ML-HSE06 gives interstitial sulfur (S_i) in Nd2SiS5 (P2_1/c) (remark: further charges may be stable; 4f levels left out) a trap level Et − Ev (1+/0) of 0.74 eV. ML-r2SCAN with HSE06 band edges gives interstitial sulfur (S_i) in aluminium sulphide (Al2S3) (Cc) (remark: further charges may be stable) a trap level Et − Ev (1+/0) of 0.69 eV.